Estimates for ideal, clean interfaces

ML-predicted r2SCAN+rVV10 gives a film of cubic GaAs (110) on orthorhombic BaMgF₄ (010) a work of separation of 0.59 J/m².